Approximate values from a learned model for known or invented materials (not calculations).

1. palladium thiophosphate in No. 164: ML-r2SCAN and r2SCAN+rVV10 static dielectric constant 7
2. Y2MgAg3 in P-3m1: ML-DFT (PBEsol) resistivity at 300 K 46 μΩ cm
3. Cu3Os4O12 in No. 204, (211) slab: ML-r2SCAN+rVV10 surface energy 1.8 J/m2
4. Al0.9375In0.0625As/GaP interface on a (001) InAs substrate: ML-HSE06 with spin–orbit coupling (remark: this method failed a lab check) electron barrier from the first layer into the second -0.4 eV
5. MgS/Zn0.9375Mg0.0625S0.75Te0.25 interface on a (001) HgSe substrate: ML-HSE06 with spin–orbit coupling (remark: this method failed a lab check) electron barrier from the first layer into the second -0.7 eV
6. a-ZrO2 with a Cu3Ba overlayer: ML-DFT (r2SCAN) (remark: a learned potential made the glass) unrelaxed work of separation 2.0 J/m²
7. Mn4O3F5 in No. 44: ML-r2SCAN+U+rVV10 formation energy -2.4 eV/atom
8. InAl3Sb4 in No. 186, at 300 K: ML-r2SCAN+rVV10 isotopically pure lattice thermal conductivity 19 W/(m K)
9. NaScS4 in No. 125, (001) slab: ML-r2SCAN+rVV10 ionization potential 1.9 eV
10. La8Y8Al7Ga7Pd18 in No. 164: ML-DFT (r2SCAN) estimated band gap 0.0 eV
11. Pnnm OsSb2(010) on Fd-3m Gd2Ti2O7(110): ML-r2SCAN+rVV10 with HSE06 band edges (remark: 4f levels left out) valence offset (film less substrate) 2.8 eV
12. Y4GeSe3 in No. 221: ML-DFT (r2SCAN) estimated band gap 0.0 eV
13. Sr2AlTiS5 in No. 36, Sr_i diffusion, ion charge: 2, path: the easiest: ML-r2SCAN on a learned potential's paths migration barrier 0.9 eV
14. Na2Pt2Al in No. 15, Na_i diffusion, path: the easiest: ML-r2SCAN on a learned potential's paths migration barrier 0.1 eV
15. Sr3NiO4 in P3121, O vacancy: ML-DD-RSH-CAM (remark: further charges may be stable) transition level above valence band (0/-1) 4.5 eV
16. Cs3SnNTe2 in No. 14: ML-r2SCAN+rVV10 bulk modulus 15 GPa
17. GdAgSe2 in No. 166, silver vacancy: ML-r2SCAN with HSE06 band edges (remark: further charges may be stable) transition level above valence band (0/-1) 0.0 eV
18. melt-quenched amorphous Hf-Ta-Al-O (cation ratio Hf:Ta:Al = 60:30:10): ML-r2SCAN with HSE06's shift (remark: a learned potential made the glass; this method failed a lab check) estimated Tauc gap 4.9 eV
19. hafnium metal in No. 194, dilute-limit Se incorporation: ML-DFT (r2SCAN) heat of solution from its element -0.3 eV
20. Hf2TiPd4As4 in No. 174: ML-hybrid DFT (HSE06) estimated band gap 0.0 eV
21. AgSbS2O8 in I-4: ML-DFT (r2SCAN) electronic permittivity 3.7
22. melt-quenched amorphous germanium-antimony-tellurium (6 at.% Ge, 37 at.% Sb and 57 at.% Te): ML-r2SCAN+rVV10 (remark: a learned potential made the glass) density 5.8 g/cm³
23. amorphous Si47N25Ti18H10 at 2.764 g/cm³: ML-r2SCAN+rVV10 (remark: a learned potential made the glass) formation energy -0.5 eV/atom
24. Cu5Hg2BeCa2Te10 in No. 82, (211) slab: an ML model of the study of adsorption in HSE06+D4 (starting from r2SCAN's structures) adsorption energy of O by HSE06+D4 0.7 eV